A machine-learned model estimated all of the following values to approximate the stated functional; they are not calculations or measurements. Some random noise has been added.

What does surrogate r2SCAN give for the bulk-to-interface transfer energy (dopant energy at the best interface site minus that in the semiconductor) of BaSi6 (relaxed from COD 8103027) on Si(001) with one Ni atom in an interstitial position at the interface (remark: an idealized interface)? -0.83 eV.
The predicted pairing energy (isolated neutral defects minus neutral pair, positive if bound) for a defect pair in SiC (P63mc) with P occupying one C site next to one Au atom in an interstitial position, using surrogate HSE06, is 2.2 eV.
The surrogate r2SCAN number for the segregation energy (minimum dopant energy over interface sites minus its energy within the semiconductor) of the Li_i defect located at the Ge(110)/Y3Si5 boundary (remark: an idealized interface) is -0.8 eV.
Q: What is the surrogate r2SCAN segregation energy for S substituting for Ge at the GdSi (FeB type)/Ge(110) interface (remark: an idealized interface)? A: -4.9 eV.
What does surrogate HSE06 give for the neutral-pair binding energy (positive when the pair is more stable than its separate neutral parts) of C (Fd-3m) with substitutional Co sitting right next to a single F interstitial? 2.8 eV.
We report the surrogate HSE06 binding energy (separated minus paired, all defects neutral) for Si3N4 (P63/m) containing a vacant Si site and interstitial Mn as nearest neighbours as 10.0 eV.
With surrogate HSE06, the pair binding strength (energy by which the neutral pair lies below its separate neutral constituents) for the 1NN complex of O substituting for S with substitutional Cl on the S site in monolayer MoS2 is 0.8 eV.
In this work, the attachment energy (one extra neutral interstitial joining a neutral cluster, positive if bound) for the complex formed when an extra Pt atom between lattice sites joins a vacancy whose nearest neighbours include one N in silicon at the surrogate HSE06 level is 4.4 eV.
